Surrogate-model predictions for possibly hypothetical materials (not simulated directly)

[ML-DFT-r2SCAN] Mn7NbCo16Ga8 (Fm-3m): formation energy = -0.24 eV per atom
[ML-r²SCAN+rVV10] C16H14CuIP2O3 (P-1): formation energy = -0.17 eV per atom
[ML-DFT-r2SCAN] Li2BeZnAs2 (I-42d): formation energy = -0.57 eV per atom
[ML-DFT-r2SCAN] Sr2GeZn3 (Fmmm, orthorhombic): formation energy = -0.41 eV per atom
[ML-DFT-r2SCAN] InSi12Ni2Ir9Rh3 (P-31m, trigonal): formation energy = -0.65 eV per atom
[ML-DFT-r2SCAN] Sc3B3N (R-3m): formation energy = -1.17 eV per atom
[ML-r²SCAN+rVV10] Pt3Bi4Se2 (P31m): formation energy = -0.30 eV per atom
[ML-DFT-r2SCAN] La2RhZn16 (R3m): formation energy = -0.32 eV per atom